This document contains no calculations or measurements, only machine-learned estimates of what each named method would give. Some random noise has been added.

The surrogate HSE06 data give the defect-pair binding energy for one Ni atom in an interstitial position paired with an interstitial Nb atom at nearest-neighbour distance in hexagonal La2O3 (remark: all defects neutral) as about 1.5 eV.
The surrogate HSE06 data give the capture energy (drop in energy on adding one neutral interstitial to the neutral cluster) for interstitial Ni bound to a vacancy whose nearest neighbours include three Se in silicon as 1.43 eV.
Surrogate r2SCAN energy of segregation (dopant at the optimal interface site minus dopant in the semiconductor) for an extra B atom between lattice sites sitting between the Rh (fcc) film and the Si(001) surface (remark: an idealized interface): about -3.9 eV.
Question: For the Be3V complex in germanium after capturing an extra Cr atom between lattice sites (remark: all defects neutral), what is the interstitial trapping energy in surrogate HSE06? Answer: 2.4 eV.
